Estimated by a model fitted to DFT

compound & symmetry & system & theory & result \\
\hline
4H-SiC & P6$_3$mc & vacancy-mediated zirconium diffusion on the carbon sublattice, singly negative & ML-hybrid DFT (HSE06) & migration barrier 4.59 eV \\
monoclinic HfO$_2$ & - & Ag$_{Hf}$-Cr$_{i}$ associate & surrogate hybrid DFT (HSE06) & binding energy (positive if they attract) (Ag_Hf(-1) + Cr_i(+3) → Ag_Hf–Cr_i(+2)) 2.32 eV \\